Estimates only: a machine-learned model predicted what each named method would give, and no value below is a calculation or measurement. Some random noise has been added.

For copper at an interstitial site in the interfacial region of Hf₅Ga₃/silicon(100) (remark: an idealized interface), the ML-r²SCAN segregation energy (dopant energy at the best interface site minus that inside the semiconductor) is -1.93 eV.
In the case of polar orthorhombic hafnia-structured hafnium oxide (210) covered first with hydrogen at a dose of 2.6e14 cm^-2 and then with titanium aluminide (101) (remark: this method failed a lab check: a work of adhesion's change between two substrates), the work of separation from ML-r2SCAN+rVV10 is 1.8 J m-2.
For one carbon atom in an interstitial position at the plane of contact between cobalt monosilicide and silicon(111) (remark: an idealized interface), the minimum segregation energy (interface minus semiconductor interior, at the most favourable site) at the ML-r²SCAN level of theory is -2.1 eV.
Density functional theory with ML-HSE puts the binding energy (positive if they attract) (between neutral defects) for P_Ge–Nb_Ge in diamond-cubic Ge (Fd-3m, cubic) at 1.35 eV.
Modelling the potassium(110)/dinickel silicide (100) stack with 11.6 atoms/nm² of magnesium between the layers (remark: this method has passed no lab check, and failed one on pairs that react) with ML-r2SCAN+rVV10, one finds that the relaxed film-substrate work of separation is 0.83 J m-2.
Checked the ML-r²SCAN energy of segregation (dopant at the optimal interface site minus dopant in the semiconductor) for an extra nitrogen atom between lattice sites at the plane of contact between bismuth (arsenic type) and germanium(111) (remark: an idealized interface) and got -0.6 eV.
Question: For phosphorus substituting for Si at the buried interface of platinum-covered SiGe(100) (remark: an idealized interface), what is the segregation energy (minimum dopant energy over interface sites minus its energy within the semiconductor) in ML-r²SCAN? Answer: -1.0 eV.
If you need the binding energy Eb (isolated defects minus complex) for neutral defects for interstitial Cl next to interstitial Cu in anatase TiO2 (I41/amd), ML-HSE gives 2.8 eV.
For iridium oxide (101) coated with Cu₃Au(111), with an amount of oxygen equivalent to 0.56 ML at the boundary (remark: this method has passed no lab check, and failed one on pairs that react), the relaxed separation work (lower of the values for leaving the impurity on the film or on the substrate) expected from ML-r2SCAN+rVV10 is about 2.1 J m-2.
The ML-r2SCAN+rVV10 functional places the work of separation after relaxation for silver(001) deposited over 5.1 atoms of hydrogen per square nanometre on corundum-structured alumina(0001) (remark: this method failed a lab check: a work of adhesion's change between two substrates) at 0.88 J m-2.
With ML-HSE, the binding energy (positive if they attract) (between neutral defects) for Na on Ge's site next to Pt on Ge's site in diamond-cubic Ge (Fd-3m) is 1.1 eV.
Question: For a substitutional boron atom at the interface that germanium(100) forms with zirconium disilicide (C49) (remark: an idealized interface), what is the segregation energy (final minus initial energy as the dopant leaves the semiconductor interior for the best interface site) in ML-r²SCAN? Answer: -0.4 eV.
